Estimates from a network trained on simulations for possibly hypothetical materials.

The (101) surface of Rb2MgF4 [I4/mmm] was studied in ML-r2SCAN+rVV10, where its estimated surface electronic gap equals 6.49 eV.
Within ML-r2SCAN+rVV10, the (001) surface of MgZn3Te4 [I-42m] is found to have an estimated surface electronic gap of 2.00 eV.
Within ML-r2SCAN+rVV10, a CdKSb(101) slab [Pnma, no. 62] is found to have an estimated surface electronic gap of 0.36 eV.
Within ML-DFT-r2SCAN, an InYbH6O6(0001) slab [R-3, no. 148] is found to have an estimated surface electronic gap of 0.98 eV.